YAl4 [I4/m] by ML-r2SCAN → reflectance (450 nm) 68.6 %
SrCu4P3 [P4/mmm] by ML-r2SCAN → reflectance (450 nm) 37.4 %
YZrS₃ [Cmcm, no. 63] by ML-r2SCAN → reflectance (450 nm) 23.1 %
TiMn₃Fe₂₃Rh [Immm, no. 71] by ML-r2SCAN → reflectance (450 nm) 52.8 %